Machine-learning estimates, not calculations

ML-predicted hybrid DFT (HSE06) run on C (space group Fd-3m), Al on C's site next to interstitial F finished: binding energy (positive if they attract) (Al_C(+1) + F_i(-1) → Al_C–F_i(0)) = 2.94 eV
ML-predicted hybrid DFT (HSE06) run on wurtzite GaN, As_N–Zr_Ga pair finished: binding energy (positive if they attract) (As_N(+1) + Zr_Ga(+1) → As_N–Zr_Ga(+2)) = -0.52 eV
estimated hybrid DFT (HSE06) run on 3C-SiC, N_C–F_i pair finished: binding energy (positive if they attract) (between neutral defects) = 3.07 eV
ML-estimated hybrid DFT (HSE06) run on monoclinic HfO2 (space group P21/c, monoclinic), Cu_i–Cu_i pair finished: binding energy (positive if they attract) (Fermi level at the host's own trapped hole's level) = -1.6 eV
ML-estimated hybrid DFT (HSE06) run on diamond cubic Si (space group Fd-3m), Pd on Si's site next to Se on Si's site finished: binding energy (positive if they attract) (Fermi level at the valence band's top) = 0.65 eV
surrogate hybrid DFT (HSE06) run on c-In2O3, Cl_O–Sr_In pair finished: binding energy (positive if they attract) (between neutral defects) = 2.52 eV
estimated hybrid DFT (HSE06) run on cubic Y2O3 (space group Ia-3, cubic), S_O–C_i pair finished: binding energy (positive if they attract) (S_O(0) + C_i(+4) → S_O–C_i(+4)) = 0.96 eV
surrogate hybrid DFT (HSE06) run on HfZrO4 (space group Pc), Y on Hf's site next to interstitial Fe, an ordered alloy finished: binding energy (positive if they attract) (Fermi level at mid-gap) = 0.31 eV
surrogate hybrid DFT (HSE06) run on alpha-quartz SiO2 (space group P3221, trigonal), Mg_Si–Fe_i pair finished: binding energy (positive if they attract) (Fermi level at the valence band's top) = 1.48 eV
estimated hybrid DFT (HSE06) run on hafnon (HfSiO4), Al_Hf–Al_Si pair finished: binding energy (positive if they attract) (Al_Hf(0) + Al_Si(0) → Al_Hf–Al_Si(0)) = 1.08 eV
estimated hybrid DFT (HSE06) run on alpha-Al2O3, W_Al–Li_i pair finished: binding energy (positive if they attract) (Fermi level at mid-gap) = -0.28 eV
ML-estimated hybrid DFT (HSE06) run on zinc-blende SiGe (space group F-43m), Mg on Ge's site next to interstitial O, an ordered alloy finished: binding energy (positive if they attract) (Mg_Ge(-2) + O_i(0) → Mg_Ge–O_i(-2)) = 0.4 eV
ML-estimated hybrid DFT (HSE06) run on beta-Ga2O3, Mo_Ga–Na_Ga pair finished: binding energy (positive if they attract) (Mo_Ga(+3) + Na_Ga(-1) → Mo_Ga–Na_Ga(+2)) = 1.6 eV
surrogate hybrid DFT (HSE06) run on hexagonal BN, Ca_B–Mg_B pair finished: binding energy (positive if they attract) (Ca_B(+1) + Mg_B(+1) → Ca_B–Mg_B(+2)) = 1.57 eV
ML-estimated hybrid DFT (HSE06) run on fluorite CaF2, C_F–C_i pair finished: binding energy (positive if they attract) (C_F(-2) + C_i(-1) → C_F–C_i(-3)) = -0.19 eV
ML-hybrid DFT (HSE06) run on Ge-I, B_Ge–Se_Ge pair finished: binding energy (positive if they attract) (between neutral defects) = 1.16 eV
ML-predicted hybrid DFT (HSE06) run on wurtzite AlN (space group P63mc, hexagonal), La_Al–Cr_i pair finished: binding energy (positive if they attract) (Fermi level at mid-gap) = 0.38 eV
ML-predicted hybrid DFT (HSE06) run on hexagonal La2O3 (space group P-3m1, trigonal), C_i–O_i pair finished: binding energy (positive if they attract) (between neutral defects) = 2.84 eV
estimated hybrid DFT (HSE06) run on monoclinic ZrO2, As_O–Se_O pair finished: binding energy (positive if they attract) (As_O(+5) + Se_O(+2) → As_O–Se_O(+7)) = 0.03 eV
ML-hybrid DFT (HSE06) run on wurtzite ZnO, V_Zn–Cu_i pair finished: binding energy (positive if they attract) (Fermi level at the conduction band's bottom) = 2.68 eV
ML-estimated hybrid DFT (HSE06) run on alpha-quartz GeO2 (space group P3121), Ti on Ge's site next to interstitial Cu finished: binding energy (positive if they attract) (Ti_Ge(0) + Cu_i(+1) → Ti_Ge–Cu_i(+1)) = 0.21 eV
estimated hybrid DFT (HSE06) run on rutile TiO2 (space group P42/mnm), C on Ti's site next to S on O's site finished: binding energy (positive if they attract) (Fermi level at mid-gap) = 1.46 eV
surrogate hybrid DFT (HSE06) run on rutile SnO2 (space group P42/mnm), Ti on Sn's site next to interstitial Cr finished: binding energy (positive if they attract) (between neutral defects) = 0.44 eV
ML-estimated hybrid DFT (HSE06) run on ZB GaAs, Ta_Ga–H_i pair finished: binding energy (positive if they attract) (Ta_Ga(0) + H_i(-1) → Ta_Ga–H_i(-1)) = 0.59 eV